Predictions of a model fitted to DFT for known or invented materials (not simulated directly).

crystal; symmetry; method; remark; result
trigonal Gd2TaO5; #163; ML-r2SCAN+U; -; effective mass of holes 2.57 mₑ
Ca2MnFe2NiSb2As2; P3m1; ML-r2SCAN; -; shear modulus G 31.9 GPa
largely disordered NiSc on amorphous SiO2; -; ML-r2SCAN; "a learned potential made the glass; this method failed a lab check"; WF_eff 3.29 eV
melt-quenched amorphous Si0.52Sr0.43Mg0.05OxNy (N/(N+O) = 0.4); -; ML-HSE06; a learned potential made the glass; predicted bandgap energy with band tails included 3.66 eV
Nd2Pa2SeO7; Cmcm; ML-r2SCAN; -; κL (avg., isotopically pure, 300 K, r2SCAN-BTE) 4.1 W/mK
tetragonal BaScSn; #129; ML-r2SCAN; -; plasma energy ħω_p 1.01 eV
Cmcm V2B3(010) on P4mm BaTiO3(110); -; ML-r2SCAN+rVV10; this method failed a lab check; work of separation per unit area 2.18 J m-2
LiFeS4O10; Pnc2; ML-r2SCAN+U; -; effective mass of holes 4.1 mₑ
melt-quenched amorphous Si0.48Bi0.38Hf0.14O1.81; -; ML-r2SCAN+rVV10; a learned potential made the glass; E_form -2.53 eV atom⁻¹
Si0.875Sn0.125/In0.375Ga0.625As on Si(001); -; ML-HSE06 + spin-orbit coupling; this method failed a lab check; valence band lineup (first layer measured from the second layer) -0.13 eV
melt-quenched amorphous As10Ge46Te44; -; ML-r2SCAN+rVV10; a learned potential made the glass; density ρ 5.43 g cm⁻³
MgBr2 (0001)/BaSnO3 (100), lattice match 3; -; ML-r2SCAN+rVV10 with HSE06 band edges; -; valence band lineup (film measured from the substrate) -1.35 eV